# Properties predicted by machine learning

At the ML-DFT (r2SCAN) level, orthorhombic ScAlGa₂(100) (space group Amm2, orthorhombic) shows an E_vac − E_F of 4.0 eV.
According to ML-DD-RSH-CAM, a vanadium-on-Cu antisite in monoclinic Cu₅ZnRuV₆O₂₃ (space group P2₁, monoclinic) (remark: further charges may be stable) has an ε(1-/0) − E_v of 3.0 eV.
According to ML-DFT (r2SCAN), TaMnB2 (space group Cmcm) has a formation energy per atom of -0.6 eV/atom.
At the ML-r2SCAN+rVV10 level, orthorhombic CdGeSbP(001) (space group I2₁2₁2₁, orthorhombic) shows a specific surface energy of 0.7 J m-2.